# ML estimates for possibly hypothetical materials

We ran ML-DFT-HSE06 on LaSc₃Te₂ (C2/m) and found that its predicted bandgap is 0.00 eV.
When CuAs2 (P6222) is calculated with ML-DFT-r2SCAN, the average linear thermal expansion coefficient at room temperature is 14.3 ×10⁻⁶ K⁻¹.
When Y4Sb3 (R-3m) is calculated with ML-r2SCAN+rVV10, the predicted bandgap is 0.00 eV.
When Cl₃H₉N₂O₂Ru₃Zn (Pca2₁) is calculated with ML-DFT-HSE06, the predicted bandgap is 2.98 eV.
When HgCdO2 (R-3m) is calculated with ML-DFT-r2SCAN, the εs is 8.5.
We ran ML-r2SCAN+rVV10 with HSE06 band edges on a Te vacancy in Al₂Cu₂OTe₃ (C2) (in the growth that favours it most) (remark: further charges may be stable) and found that its defect formation energy at mid-gap is 2.87 eV.
We ran ML-DFT-r2SCAN on BCo₃SiY (101̄1) (P6/mmm) and found that its surface energy per unit area is 2.34 J/m².
We ran ML-r2SCAN+rVV10 with HSE06 band edges on Na (111) on hexagonal BN (0001) (remark: this method failed a lab check) and found that its barrier height ΦBn is 0.88 eV.
We ran ML-r2SCAN+rVV10 on HgNa₂Se₂ (110) (I4̄2d) and found that its surface energy per unit area is 0.36 J/m².
When R-3m B13C2(0001) on R3m MoS2(0001) is calculated with ML-r2SCAN+rVV10 (remark: this method failed a lab check), the work of separation is 0.93 J/m².
When the AlP/In₀.₁₂₅Al₀.₈₇₅As heterojunction on AlAs₀.₅Sb₀.₅(110) is calculated with ML-HSE06 with spin–orbit coupling (remark: this method failed a lab check), the conduction band offset ΔEc (positive if lower in AlP) is 0.48 eV.
We ran ML-r2SCAN with HSE06 band edges on Y2In on InGaAs2(001) (remark: this method failed a lab check) and found that its barrier height ΦBn is -0.39 eV.
We ran ML-r2SCAN+rVV10 with HSE06 band edges on Sb₂Te₃ monolayer contacted by Zn (0001) (remark: this method failed a lab check) and found that its barrier height ΦBn is -0.18 eV.
We ran ML-r2SCAN+rVV10 on a-Zr-N-C-H (18 at.% N, 17 at.% C and 4 at.% H, balance Zr, 2.925 g/cm3) (remark: a learned potential made the glass) and found that its Young modulus is 196 GPa.
We ran ML-DFT-r2SCAN on BiKS₂ (Fd3̄m) and found that its electronic contribution to the dielectric constant from r2SCAN is 7.16.
We ran ML-DFT-r2SCAN on the (12-32) surface of Na2Sr2Ca15 (R-3m) and found that its surface energy per unit area is 0.47 J/m².
When the Cd (0001)/Mo-terminated SrMoO₃ (001) (cubic perovskite structure) interface is calculated with ML-r2SCAN+rVV10 (remark: this method failed a lab check), the work of separation is 1.03 J/m².
We ran ML-r2SCAN with HSE06 band edges on the Ti₂Pd₃/diamond (001) interface (remark: this method failed a lab check) and found that its barrier height ΦBn is 3.93 eV.
We ran ML-DFT-r2SCAN on the (111) surface of La3Ge5 (Cmcm) and found that its surface energy per unit area is 0.74 J/m².
When LaCuAl2 (Cmcm) is calculated with ML-DFT-r2SCAN, the predicted bandgap is 0.00 eV.
We ran ML-DFT-r2SCAN on the Fe–Y antisite pair in FeO₆TeY₂ (P4/n) (charge: 0) and found that its swap energy ΔE_swap for two nearby atoms is 1.67 eV.
We ran ML-DFT-r2SCAN on CoFe₃Mg₄Y₈ (P4/mmm) and found that its intraband plasma frequency is 2.61 eV.
We ran ML-DFT-r2SCAN on CuInRhSc (F4̄3m) and found that its intraband plasma frequency is 5.52 eV.
We ran ML-HSE06 with spin–orbit coupling on the Hg₀.₆₂₅Zn₀.₃₇₅S/In₀.₁₈₇₅Ga₀.₈₁₂₅P₀.₅Sb₀.₅ heterojunction on GaAs(001) (remark: this method failed a lab check) and found that its valence band offset ΔEv (positive if lower in In₀.₁₈₇₅Ga₀.₈₁₂₅P₀.₅Sb₀.₅) is -1.23 eV.